Chromium substituting for gallium in orthorhombic gallium aluminum phosphide (GaAl$_{4}$P$_{5}$) (Imm2) (under the most favorable growth conditions for the defect) was studied in ML-r2SCAN with HSE06 band edges (remark: further charges may be stable), where its ΔH$_{f}$ (E$_{F}$ = E$_{VBM}$ + E$_{g}$/2) equals 1.6 eV.

Within an ML model of the study of a defect (r2SCAN, against HSE06's band edges), fluorine substituting for selenium in cubic potassium selenide (K$_{2}$Se) (Fm-3m) (remark: further charges may be stable) is found to have an E$_{form}$ (mid-gap Fermi level, growth conditions favoring the defect) of 0.3 eV.

Uranium substituting for silicon in monoclinic In$_{2}$ZnSiP$_{4}$ (Pc) (under the most favorable growth conditions for the defect) was studied in ML-r2SCAN+rVV10 with HSE06 band edges (remark: further charges may be stable), where its ΔH$_{f}$ (E$_{F}$ = E$_{VBM}$ + E$_{g}$/2) equals 2.1 eV.

Within an ML model of the study of a defect (r2SCAN+rVV10, against HSE06's band edges), phosphorus substituting for sulfur in orthorhombic lead sulfide (PbS) (Pnma) (remark: further charges may be stable) is found to have an E$_{form}$ (mid-gap Fermi level, growth conditions favoring the defect) of 0.6 eV.

A hydrogen interstitial in monoclinic Cu$_{2}$GeS$_{3}$ (Cc) was studied in an ML model of the study of a defect (r2SCAN, against HSE06's band edges) (remark: further charges may be stable), where its E$_{form}$ (mid-gap Fermi level, growth conditions favoring the defect) equals 1.7 eV.

Within ML-r2SCAN with HSE06 band edges, nitrogen substituting for tellurium in triclinic Sc$_{4}$Th$_{3}$Y$_{4}$Ba$_{4}$Te$_{22}$ (P-1) (under the most favorable growth conditions for the defect) (remark: further charges may be stable) is found to have a ΔH$_{f}$ (E$_{F}$ = E$_{VBM}$ + E$_{g}$/2) of 1.7 eV.

Aluminum substituting for zirconium in triclinic magnesium zirconium nitride (Mg$_{4}$ZrN$_{4}$) (P-1) (under the most favorable growth conditions for the defect) was studied in ML-r2SCAN with HSE06 band edges (remark: further charges may be stable), where its ΔH$_{f}$ (E$_{F}$ = E$_{VBM}$ + E$_{g}$/2) equals 0.7 eV.

Within an ML model of the study of a defect (r2SCAN+rVV10, against HSE06's band edges), a copper interstitial in skutterudite IrSb$_{3}$ (remark: further charges may be stable) is found to have an E$_{form}$ (mid-gap Fermi level, growth conditions favoring the defect) of 1.3 eV.

Within ML-r2SCAN with HSE06 band edges, a silver-on-strontium antisite in hexagonal strontium silver arsenide (SrAgAs) (P6$_{3}$/mmc) (under the most favorable growth conditions for the defect) (remark: further charges may be stable) is found to have a ΔH$_{f}$ (E$_{F}$ = E$_{VBM}$ + E$_{g}$/2) of 0.6 eV.

A hydrogen interstitial in monoclinic gallium tin sulfide (Ga$_{4}$SnS$_{7}$) (Pc) (under the most favorable growth conditions for the defect) was studied in ML-r2SCAN with HSE06 band edges (remark: further charges may be stable), where its ΔH$_{f}$ (E$_{F}$ = E$_{VBM}$ + E$_{g}$/2) equals 1.3 eV.

Within ML-r2SCAN with HSE06 band edges, S vacancy in Ba3(BS3)As (P63/mmc) (in the growth that favours it most) (remark: further charges may be stable) is found to have a ΔH$_{f}$ (E$_{F}$ = E$_{VBM}$ + E$_{g}$/2) of 2.0 eV.

Within ML-r2SCAN with HSE06 band edges, a tellurium monovacancy in monoclinic Al$_{2}$Ag$_{2}$SeTe$_{3}$ (C2) (under the most favorable growth conditions for the defect) (remark: further charges may be stable) is found to have a ΔH$_{f}$ (E$_{F}$ = E$_{VBM}$ + E$_{g}$/2) of 2.2 eV.